Within an ML model of a dielectric-dependent hybrid + SOC, β-Al0.75In0.5Ga0.75O3/β-Al0.5Ga1.5O3 on β-Al0.75Ga1.25O3(001) (remark: this method failed a lab check) is found to have a hole barrier from β-Al₀.₇₅In₀.₅Ga₀.₇₅O₃ into β-Al₀.₅Ga₁.₅O₃ of 0.19 eV. Within ML-r2SCAN, Hf₂Zn₂In₂P₃N₃ (P1) is found to have a bulk modulus B of 99 GPa. Within ML-HSE06, Rb₂Na₂ZnFeS₄ (Cm) is found to have an estimated E_gap of 2.69 eV. Within ML-r2SCAN+rVV10 with HSE06 band edges, the tantalum hemicarbide (0001)/cubic germanium selenide (100) contact (remark: this method failed a lab check) is found to have a Schottky barrier to the conduction band of 0.32 eV. Pt13Tl3 (R-3c) was studied in ML-r2SCAN, where its bulk modulus B equals 198 GPa. bismuth selenide (0001) covered by lutetium(101̄1) was studied in ML-r2SCAN+rVV10 (remark: this method failed a lab check), where its work of separation equals 2.89 J/m². Within ML-r2SCAN+rVV10, Ni₃Sn₄(100) covered by TmMg(100), coincidence cell 4 (remark: this method failed a lab check) is found to have a work of separation of 3.44 J/m². Within ML-r2SCAN, a film of PtSb on 3C-SiC(001) is found to have a specific interfacial energy of 0.85 J/m².